Estimated by a model fitted to DFT

surrogate HSE06 run on monoclinic HfO2 (P21/c), Te on O's site next to interstitial N (remark: shallow levels aren't counted) finished: transition level ε(-1/-3) measured from the VBM = 3.73 eV